Machine-learning estimates, not calculations

crystal & theory & remark & result \\
\hline
P63/mmc Mg(10-10) on P4mm BaTiO3(110) & estimated r2SCAN+rVV10 & this method failed a lab check: work of separation & work of interfacial separation 1.2 J m⁻² \\
Pm$\bar{3}$m NbRh$_3$(100)/Fm$\bar{3}$m Al(110) & estimated r2SCAN+rVV10 & - & work of interfacial separation 5.28 J m⁻² \\
P6/mmm TiB$_2$(0001)/Cmce Ga(100) & estimated r2SCAN+rVV10 & - & work of interfacial separation 3.9 J m⁻² \\
I4/mmm VNi3 (001)/R-3 BaSnF6 (01-12) & estimated r2SCAN+rVV10 & this method failed a lab check: work of separation & work of interfacial separation 1 J m⁻² \\
Cmcm YSi(010)/R3c LiNbO$_3$(11$\bar{2}$0) & estimated r2SCAN+rVV10 & this method failed a lab check: work of separation & work of interfacial separation 1.62 J m⁻² \\
Pnnm InS(010)/P$\bar{4}$m2 InGaP$_2$(100) [zincblende (110)] & estimated r2SCAN+rVV10 & - & work of interfacial separation 1.21 J m⁻² \\
HfN(001)/Pd(111) interface & estimated r2SCAN+rVV10 & this method has passed no lab check, and failed one on pairs that react & work of separation (WoS) 4.24 J m⁻² \\
I4/mmm TiAl$_3$(112)/Pnma Sr$_2$Ge(001) & estimated r2SCAN+rVV10 & this method failed a lab check: work of separation & work of interfacial separation 1.35 J m⁻² \\
P-62m TaN(10-10) on P63/mmc Mg(0001) & estimated r2SCAN+rVV10 & - & work of interfacial separation 2.86 J m⁻² \\
P-3m1 Hf2N2S(01-11) on P-3m1 BaMg2As2(10-11) & estimated r2SCAN+rVV10 & - & work of interfacial separation 0.8 J m⁻² \\
Cmc2$_1$ MoP$_2$(111)/P$\bar{6}$m2 GaSe(0001) & estimated r2SCAN+rVV10 & this method failed a lab check: work of separation & work of interfacial separation 0.32 J m⁻² \\
Cmcm ZrSi$_2$(001)/P6/mmm NbB$_2$(10$\bar{1}$1) & estimated r2SCAN+rVV10 & - & work of interfacial separation 2.59 J m⁻² \\
P3$_1$21 GeO$_2$(10$\bar{1}$0)/R$\bar{3}$m Ba$_3$P$_2$O$_8$(0001) & estimated r2SCAN+rVV10 & - & work of interfacial separation 0.99 J m⁻² \\
P$\bar{4}$m2 Ga$_2$AsP(001) [zincblende (100)]/Pa$\bar{3}$ RuS$_2$(100) & estimated r2SCAN+rVV10 & - & work of interfacial separation 1.51 J m⁻² \\
Im$\bar{3}$m Ta(110)/Cc Ga$_2$Se$_3$(010) & estimated r2SCAN+rVV10 & this method failed a lab check: work of separation & work of interfacial separation 2.55 J m⁻² \\
YAlO$_3$(010)/Mo(110) interface & estimated r2SCAN+rVV10 & this method failed a lab check: a work of adhesion's change between two substrates & work of separation (WoS) 2.77 J m⁻² \\
P42/mnm TiO2(100) on P21212 As2SO6(001) & estimated r2SCAN+rVV10 & - & work of interfacial separation 0.45 J m⁻² \\
Fd$\bar{3}$m MgAl$_2$O$_4$(100)/I$\bar{4}$2d ZnSnP$_2$(100) & estimated r2SCAN+rVV10 & - & work of interfacial separation 1.19 J m⁻² \\
I4/mmm Pt2Si(101) on I-42d AgAlSe2(110) & estimated r2SCAN+rVV10 & this method failed a lab check: work of separation & work of interfacial separation 1.27 J m⁻² \\
Fm$\bar{3}$m InTe(111)/R$\bar{3}$m RbLaO$_2$(10$\bar{1}$4) & estimated r2SCAN+rVV10 & this method failed a lab check: work of separation & work of interfacial separation 0.52 J m⁻² \\
P6/mmm SrAg$_5$(11$\bar{2}$1)/Fd$\bar{3}$m LaPt$_2$(111) & estimated r2SCAN+rVV10 & - & work of interfacial separation 2.01 J m⁻² \\
P$\bar{6}$m2 NbN(10$\bar{1}$0)/P4/nmm BaZrN$_2$(001) & estimated r2SCAN+rVV10 & this method failed a lab check: work of separation & work of interfacial separation 1.18 J m⁻² \\
I4/mcm Hf2Si(101) on P4/mmm TaRu(101) & estimated r2SCAN+rVV10 & - & work of interfacial separation 4.13 J m⁻² \\
Cmmm Ta5B6(010) on P-3m1 Ta2C(0001) & estimated r2SCAN+rVV10 & - & work of interfacial separation 6.4 J m⁻² \\